Crystal & Symmetry & Theory & Shear modulus [GPa] \\
\hline
O3 Rb2 Ti1 & No. 63 & ML-DFT-r2SCAN & 24.1 \\